Surrogate-model predictions

{"formula": "Fd-3m YNi2(111) on I4/mmm Pa(110)", "xc": "surrogate r2SCAN+rVV10", "work of separation W_sep [J m-2]": 3.6}
{"formula": "tetragonal TaRu(101)/rhombohedral La₂GeI₂(0001) interface", "xc": "surrogate r2SCAN+rVV10", "remark": "this method failed a lab check: work of separation", "work of separation W_sep [J m-2]": 0.4}
{"formula": "monoclinic TiS₃(001)/SiO₂(001) [P4₁2₁2] interface", "xc": "surrogate r2SCAN+rVV10", "work of separation W_sep [J m-2]": 0.4}
{"formula": "R-3m PtCoO2(0001) on R-3c TeO3(0001)", "xc": "surrogate r2SCAN+rVV10", "remark": "this method failed a lab check: work of separation", "work of separation W_sep [J m-2]": 3.8}
{"formula": "cubic HoTl(100)/cubic RuSe₂(100) interface", "xc": "surrogate r2SCAN+rVV10", "remark": "this method failed a lab check: work of separation", "work of separation W_sep [J m-2]": 3}
{"formula": "Ti-terminated Ti₃AlC₂(0001) (312 MAX type)/Cu₃Au(111) interface", "xc": "surrogate r2SCAN+rVV10", "remark": "this method has passed no lab check, and failed one on pairs that react", "work of separation W_sep [J m-2]": 4}
{"formula": "trigonal NiTe₂(0001)/3C-Ag(111) interface", "xc": "surrogate r2SCAN+rVV10", "work of separation W_sep [J m-2]": 1.2}
{"formula": "Ni₂B(101) (CuAl2 type)/Au(001) interface", "xc": "surrogate r2SCAN+rVV10", "remark": "this method has passed no lab check, and failed one on pairs that react", "work of separation W_sep [J m-2]": 3}
{"formula": "Al(001) on Nb2C(0001) (anti-CdI2 structure)", "xc": "surrogate r2SCAN+rVV10", "remark": "this method has passed no lab check, and failed one on pairs that react", "work of separation W_sep [J m-2]": 4.3}
{"formula": "tetragonal FePt(100)/trigonal Si₃N₄(101̄0) interface", "xc": "surrogate r2SCAN+rVV10", "remark": "this method failed a lab check: work of separation", "work of separation W_sep [J m-2]": 2.7}
{"formula": "tetragonal TaMoN(001)/CsCl-type HoMg(100) interface", "xc": "surrogate r2SCAN+rVV10", "work of separation W_sep [J m-2]": 2.2}
{"formula": "monoclinic Cu₂GeS₃(010)/half-Heusler LiAlGe(110) interface", "xc": "surrogate r2SCAN+rVV10", "work of separation W_sep [J m-2]": 1.1}
{"formula": "cubic ZrB₁₂(111)/cubic HoTl(111) interface", "xc": "surrogate r2SCAN+rVV10", "work of separation W_sep [J m-2]": 3.7}
{"formula": "tetragonal BaNb₄O₆(001)/body-centered cubic Na(110) interface", "xc": "surrogate r2SCAN+rVV10", "work of separation W_sep [J m-2]": 1.2}
{"formula": "P63/mmc La(0001) on Cmcm Al2TiO5(011)", "xc": "surrogate r2SCAN+rVV10", "remark": "this method failed a lab check: work of separation", "work of separation W_sep [J m-2]": 1.3}
{"formula": "body-centered cubic Nb(110)/hexagonal AuSn(0001) interface", "xc": "surrogate r2SCAN+rVV10", "work of separation W_sep [J m-2]": 3.3}